Estimates, from a fitted model

# ML-estimated forbidden gap [eV]; ML-estimated average atomic volume [Å³/atom]; ML-estimated thermal conductivity κ [W/(m K)]; ML-estimated ε_∞; ML-estimated energy of formation [eV/atom]
CsTb9(Cd2Te9)2 1.21 34 0.90 7.6 -1.32
Ge2TeAs2S4 1.62 24 0.89 11.5 -0.25
Bi2O0.06Te1.94S 0.28 31 0.73 23.5 -0.23
Li2CdSi0.12Ge0.88S4 3.21 21 2.47 4.59 -1.01
NaEuIn2AlSe6 2.15 27 0.95 5.6 -1.20
Cl2.4F1.6Si 8.13 25 1.63 2.14 -2.18
Dy0.01Y0.99VO4 3.78 13.3 9.4 3.94 -3.20
Sc0.99Y0.01TlS2 1.50 23 1.44 7.6 -1.56
KCl0.9Br0.1 7.95 32 3.65 2.22 -2.25
CsSc2Ag3S5 1.95 22 0.68 6.6 -1.28
ZnEr2S4 2.84 23 2.91 5.3 -1.96
LiNiAsO4 4.21 10.6 4.65 3.25 -1.72
CeTeF 1.66 23 2.12 6.3 -2.94
Na0.97Li0.03Sn4P3O12 3.54 15.9 1.79 3.42 -2.10
Cs0.99Rb0.01TmS2 3.79 28 1.95 4.60 -2.13
Be0.02Zn0.98GeP2 (I-42d) 2.01 20 26.2 9.8 -0.28
Li3Zn9As4P3 1.27 17.8 2.79 10.6 -0.46
CaWO3 0.59 11.9 4.85 6.3 -2.63
Ge0.14TePb0.86 0.30 32 1.29 31.3 -0.33
CdBi4Pb1.6Eu0.4S9 1.02 25 0.66 12.3 -0.52
Ce0.99Gd0.01O2 3.25 13.3 10.9 5.6 -3.81
HoSeBr 3.02 30 2.28 4.73 -2.14
NaCa2Ni3O6 2.17 10.9 4.99 4.48 -2.02
Ba4Sb3BrO8 3.14 21 1.25 3.78 -2.38